Estimates from a network trained on simulations:

Task: estimate the ML-r²SCAN result for Sn4RhCo2 (I4/mmm).
Answer: √⟨v_F²⟩ 4.53 ×10⁵ m/s

Q: What does ML-r²SCAN give for ReMn2Rh (P63/mmc)?
A: The √⟨v_F²⟩ is 3.02 ×10⁵ m/s.

Task: estimate the ML-r²SCAN result for Al2Au2Cs (I4/mmm).
Answer: √⟨v_F²⟩ 7.9 ×10⁵ m/s

Task: estimate the ML-r²SCAN result for ErO2Ge2 (I4/mmm).
Answer: √⟨v_F²⟩ 11.1 ×10⁵ m/s

Task: estimate the ML-r²SCAN result for Cu2La (I41/amd).
Answer: √⟨v_F²⟩ 4.57 ×10⁵ m/s

Q: What does ML-r²SCAN give for La3Rh2PtZn3 (P-62m)?
A: The √⟨v_F²⟩ is 4.16 ×10⁵ m/s.

Q: What does ML-r²SCAN give for Ir2Ni8Cr (C2/m)?
A: The √⟨v_F²⟩ is 2.19 ×10⁵ m/s.

Task: estimate the ML-r²SCAN result for InPdSm (P-62m).
Answer: √⟨v_F²⟩ 3.51 ×10⁵ m/s